{"formula": "Ra₂Pd₂O₅", "sg": "Pna2₁, #33", "xc": "ML-r2SCAN+U+rVV10", "bulk modulus B [GPa]": 74}
{"formula": "Cs₂P₅", "sg": "F4̄3m, #216", "xc": "ML-r²SCAN", "bulk modulus B [GPa]": 12.0}